cubic KCl(100)/cubic BaSnO3(110), coincidence cell 3 by ML-r²SCAN+rVV10 with HSE06 band edges → E_v(film) - E_v(substrate) -0.42 eV
cubic Cs2PtCl6(110)/hexagonal BN(0001) by ML-r²SCAN+rVV10 with HSE06 band edges → E_v(film) - E_v(substrate) -1.16 eV
P42/nmc HfO2(100) on Fdd2 PtF4(010), fit 2 by ML-r²SCAN+rVV10 with HSE06 band edges → E_v(film) - E_v(substrate) 0.63 eV
trigonal GeO2(10-10)/cubic GaP(111)B by ML-r²SCAN+rVV10 with HSE06 band edges → E_v(film) - E_v(substrate) -2.84 eV
rhombohedral RbDyO2(0001)/tetragonal SnO2(101) by ML-r²SCAN+rVV10 with HSE06 band edges (remark: 4f levels left out) → E_v(film) - E_v(substrate) 2.42 eV
cubic MgAl2O4(110)/monoclinic As2Te3(001) by ML-r²SCAN+rVV10 with HSE06 band edges → E_v(film) - E_v(substrate) -3.04 eV
cubic Lu2O3(110)/orthorhombic Ag2O3(010) by ML-r²SCAN+rVV10 with HSE06 band edges → E_v(film) - E_v(substrate) 0.02 eV
cubic NaF(100)/monoclinic In2Ge2O7(111) by ML-r²SCAN+rVV10 with HSE06 band edges → E_v(film) - E_v(substrate) -1.67 eV
orthorhombic SrSnO3(001)/tetragonal BaWO4(001) by ML-r²SCAN+rVV10 with HSE06 band edges → E_v(film) - E_v(substrate) 0.74 eV
orthorhombic Cu2MgSiSe4(010)/orthorhombic GdGaO3(110) by ML-r²SCAN+rVV10 with HSE06 band edges (remark: 4f levels left out) → E_v(film) - E_v(substrate) 2.82 eV
Pbam PbZrO3(001) on Pmc21 InGaN2(110) [wurtzite (10-10)] by ML-r²SCAN+rVV10 with HSE06 band edges → E_v(film) - E_v(substrate) -0.70 eV
trigonal Si3N4(10-10)/orthorhombic InS(100) by ML-r²SCAN+rVV10 with HSE06 band edges → E_v(film) - E_v(substrate) -0.19 eV
tetragonal BPO4(100)/rhombohedral RbTmS2(10-14) by ML-r²SCAN+rVV10 with HSE06 band edges (remark: 4f levels left out) → E_v(film) - E_v(substrate) -6.16 eV
cubic BP(110)/cubic CsH(100) by ML-r²SCAN+rVV10 with HSE06 band edges → E_v(film) - E_v(substrate) -0.70 eV
cubic BaSe(100)/cubic Ca3SnO(110), coincidence cell 2 by ML-r²SCAN+rVV10 with HSE06 band edges → E_v(film) - E_v(substrate) -3.28 eV
rhombohedral B6As(01-12)/cubic Si(110) by ML-r²SCAN+rVV10 with HSE06 band edges → E_v(film) - E_v(substrate) -1.45 eV